Estimates, from a fitted model

# ML-estimated E_g [eV]; ML-estimated polycrystalline shear modulus [GPa]; ML-estimated energy of formation [eV/atom]; ML-estimated volume per atom [Å³ per atom]; ML-estimated high-frequency relative permittivity
InP0.8Sb0.2 is 0.91 30.4 -0.29 27.0 10.8
Cs4CuBi2Br12 is 1.69 6.9 -1.3 36.4 4.04
CsHgBiS3 is 1.93 11.7 -0.64 29.7 6.4
LiZnAsSe4 is 1.80 14.3 -0.57 24.4 6.3
Mg2GaAgSe4 is 2.45 17.2 -1.0 25.2 5.2
NdSb0.22Te1.78 (No. 129) is 0.53 28.9 -1.4 30.5 15.9
Ag3As0.9Sb0.1S3 is 2.05 7.4 -0.17 21.2 7.4
MgIn0.1Al1.9Te4 is 2.41 16.0 -0.73 31.6 6.4
K2As2S6 (No. 71) is 2.37 8.1 -0.62 26.5 4.47
Sn0.5Ge0.5Se is 0.95 17.1 -0.38 24.9 13.9
Dy2.95Ho0.05Al0.5SiS7 is 2.58 34.9 -1.9 20.8 6.2
RuSe0.1152S1.8048 (Pa-3) is 1.31 126 -0.69 14.88 13.5
Sb2Te1.44Se1.56 is 0.37 17.8 -0.20 29.3 36.8
BaZnTe3.2GeS0.8 is 1.34 14.5 -0.9 32.1 7.1
Na2SnSe3 is 2.27 10.0 -0.9 27.7 5.1
KFe2EuO5 is 1.90 57 -2.3 12.84 5.0
Li0.4Na0.6AlO2 is 6.63 45.6 -3.0 11.52 2.46
TiMnS3 is 0.85 34.6 -1.3 18.42 11.3
Yb2S0.03Se2.97O12 is 3.76 24.6 -1.7 14.92 2.89
Pb0.99Si0.01ClF is 4.88 18.0 -1.9 20.3 4.27
Na0.9Li0.1I is 5.60 8.8 -1.5 33.2 3.11
Sr0.97Ca0.03SeO4 is 4.75 29.6 -1.9 14.46 2.87
Mn0.59Ni1.41P2S6 is 1.68 19.9 -0.51 19.51 6.9
Li3AsSe4 is 1.84 9.7 -0.8 22.9 5.2